Machine-learning estimates, not calculations

{"formula": "zinc-blende ZnSe", "sg": "F-43m", "case": "Cu on Zn's site next to a vacancy of Se", "xc": "ML-HSE", "complex binding energy (energy cost of separating the pair) for Cu_Zn (q = -1) + V_Se (q = 0) → (Cu_Zn–V_Se) (q = -1) [eV]": 0.62}
{"formula": "Si", "sg": "Fd-3m", "case": "Au migration by the vacancy mechanism, diamond-cubic, on Si's site, paired with a vacancy of Si, charge +1", "xc": "ML-estimated r²SCAN", "migration barrier [eV]": 1.18}
{"formula": "tetragonal ZrO₂", "sg": "P4₂/nmc, No. 137", "case": "vacancy-assisted diffusion of substitutional Hf on Zr sites, -4 charge state", "xc": "ML-estimated r²SCAN", "migration barrier [eV]": 3.26}
{"formula": "3C-SiC", "sg": "F-43m, No. 216", "case": "Ge–Ge complex (Ge_Si–Ge_C)", "xc": "ML-estimated HSE", "remark": "shallow levels aren't counted", "(+/0) CTL above the VBM [eV]": 0.33}